Machine-learning estimates, not calculations

{"formula": "diamond-cubic C", "case": "Cr diffusing interstitially, q=0", "xc": "ML-predicted r²SCAN", "migration barrier [eV]": 2.87}
{"formula": "orthorhombic Si₂N₂O", "case": "Se diffusing interstitially, q=+1", "xc": "surrogate r²SCAN", "migration barrier [eV]": 0.7}
{"formula": "InP", "case": "In-vacancy-assisted migration of In-site Cd, q=-4", "xc": "ML-predicted r²SCAN", "migration barrier [eV]": 1.84}
{"formula": "4H-SiC", "case": "C-vacancy-assisted migration of C-site N, q=-3", "xc": "ML-r²SCAN", "migration barrier [eV]": 4.06}